Approximate values: calculated results with some random noise added.

In this work, the shift of the band offsets (Si0.5Ge0.5 less Si) for the O interstitial at the interface between Si0.5Ge0.5 and the Si(001) substrate (sheet concentration of 1.69×10¹⁴ atoms/cm²) (remark: the alloy is an ordered stand-in) at the approximate HSE06 level is 0.04 eV.
For diffusion of Ag-site Co via Ag vacancies in fcc Ag, the solute-vacancy binding energy (positive if they attract) expected from approximate r²SCAN is 0.0 eV.
Approximate r2SCAN+rVV10 with HSE06 band edges electron barrier from the lower sheet into the upper for the PbO/Bi2Te2S vdW heterojunction: 3.01 eV.
Approximate r2SCAN (Ansatz, on VASP's structure) | Ga for Ge in plane 4 (site 3, with 1 Ge and 3 Si as neighbours) at a contact of amorphous Ti0.50(Si,Ge)0.50 on Si0.5Ge0.5, sample 4 | shift of the electron barrier | 0.52 eV
Result for C in place of Ge or Si at the interface of Si0.5Ge0.5 on Ge(001) (0.78×10¹⁴ per cm²) (remark: the alloy is an ordered stand-in), approximate r²SCAN level, segregation energy (from the interior of Si0.5Ge0.5): about 0.0 eV.
Q: What is the approximate HSE06 migration barrier (within the (0 0 1) plane) for O migration by the interstitial mechanism in BN (P63/mmc, hexagonal, charge -2)? A: about 0.32 eV.
What does approximate r2SCAN+rVV10 with HSE06 band edges give for the hole barrier from the lower sheet into the upper of Cu2WS4 on PbFI (remark: this method failed a lab check: barrier for holes)? -0.76 eV.
We consider substitutional C on the O site adjacent to substitutional C on the O site in monoclinic HfO2 (P2_1/c) (remark: C_O–C_O(+6) may not be converged; C_O–C_O(+4) has rearranged away from the named sites; a level of C_O–C_O may be missing), for which the approximate HSE06 transition level below conduction band (+6/+4) is 3.9 eV.
The entry for substitutional Sc on the Hf site in monoclinic HfO2 records the approximate PBE0 transition level above valence band (0/-1) as 1.05 eV.
Method: approximate r2SCAN+rVV10 with HSE06 band edges; property: hole barrier from the lower sheet into the upper; structure: the MoS2/MoTe2 vdW heterojunction (remark: this method failed a lab check: barrier for holes); value: about 1.17 eV.
The approximate r2SCAN with hybrid band edges hole barrier for the Ti0.8P0.2O2.1/Ge interface (remark: a learned potential made the glass; this method failed its lab check) is about 3.0 eV.
